Approximate values: calculated results with some random noise added.

This section concerns La on Al's site next to interstitial O in α-Al2O3 (R-3c), whose metastable (−/2−) thermodynamic transition level below the conduction band edge in approximate hybrid DFT (HSE06) is 4.00 eV.
Method: approximate DFT (r2SCAN); property: barrier to long-range migration in three dimensions; structure: Ga migration by the interstitial mechanism in SiC (F-43m, 3C, charge +3); value: about 2.72 eV.
[approximate r2SCAN+rVV10] The unrelaxed separation energy per unit area for monolayer BiOBr on Co(10-10) is 0.83 J m⁻².
[approximate hybrid DFT (HSE06)] The (+/0) thermodynamic transition level above the valence band edge for the boron–scandium complex (BSi–ScSi) in 4H-SiC (remark: at or just beyond a band edge in HSE06) is 0.47 eV.
Based on approximate r2SCAN (VASP, relaxed), the E_seg (bulk → site) for In for Ge in plane 3 (site 3, with 2 Ge and 2 Si as neighbours) at a contact of amorphous Ti0.50(Si,Ge)0.50 on Si0.5Ge0.5, sample 10 is estimated at about -0.2 eV.
The binding energy of the complex ((Ti_Hf-Zr_Hf)^× formed from Ti_Hf^× + Zr_Hf^×, positive = bound) for the titanium–zirconium complex (TiHf–ZrHf) in ferroelectric orthorhombic HfO2, according to approximate DFT (r2SCAN), is 0.22 eV.
The short answer is that the approximate DFT (r2SCAN) peak energy of the highest guest-atom jump for diffusion of the Mg_In-v_In complex in zinc blende InP (q = -4) (remark: The guest and the vacancy have formal charges of one sign, so they may repel, and be kept together only by the definition; In r2SCAN a form with the empty site further from the guest, or the host further rearranged, lies up to 0.2 eV below the lowest compact form) is about 1.3 eV.
Approximate DFT (r2SCAN) energy change on moving the impurity from the main interface site to the Ga site in the second atomic layer of In0.25Ga0.75N for Sc_Ga or Sc_In at the In0.25Ga0.75N/GaN(0001) interface (2.85×10¹⁴ cm⁻²) (remark: a nearly equal site gives another shift): about 0.13 eV.
Evaluating the ΔG_seg (bulk → GB) for Y dissolved in Cu at 450 K with approximate DFT (r2SCAN) gives -1.46 eV.
In approximate DFT (r2SCAN), the binding energy of the complex ((Se_As-Si_Ga)^•• formed from Se_As^• + Si_Ga^•, positive = bound) associated with the selenium–silicon complex (SeAs–SiGa) in ZB GaAs is -0.54 eV.
The approximate hybrid DFT (HSE06) data give the interface segregation energy with respect to a bulk-like site in In0.5Al0.5As for Te in place of As at the interface of In0.5Al0.5As on In0.5Ga0.5As(001) (1.44×10¹⁴ per cm²) as about -0.2 eV.
In approximate hybrid DFT (HSE06), the binding energy of the complex (neutral defects, positive = bound) associated with Y on La's site next to a vacancy of O in hexagonal La2O3 (P-3m1) is 0.55 eV.
